# Machine-learning estimates for possibly hypothetical materials

According to ML-r2SCAN+rVV10, Sr₃GaAs₃ (Cmce, no. 64) has a hole effective mass of 0.76 mₑ.
At the ML-r2SCAN+rVV10 level, CaMgUTl6Br14 (Fm-3m) shows a hole effective mass of 6.4 mₑ.
At the ML-r2SCAN level, Dy₁₅TlIn₈Cu₃O₄₁ (P1, no. 1) shows a hole effective mass of 9.9 mₑ.
At the ML-r2SCAN+rVV10 level, Si2Se3S (Cm) shows a hole effective mass of 1.81 mₑ.
At the ML-r2SCAN+rVV10 level, Cs₂ZrSc₂Se₃S₃ (C2/m, no. 12) shows a hole effective mass of 0.60 mₑ.
At the ML-r2SCAN level, AlBO₃ (aluminium orthoborate) (P2₁2₁2, no. 18) shows a hole effective mass of 4.1 mₑ.
At the ML-r2SCAN level, NaCuZr₂F₁₁ (P-1, no. 2) shows a hole effective mass of 38 mₑ.
According to ML-r2SCAN+U, Mn₂CrWO₆ (P2₁/c, no. 14) has a hole effective mass of 3.6 mₑ.